# Estimates from a network trained on simulations for materials that may not exist (not simulated directly)

Compound	Symmetry	System	Functional	Defect formation energy [eV]
Pd5Ga2Ge	Pbam	neutral Ge vacancy, Ge-rich	ML-r²SCAN	1.05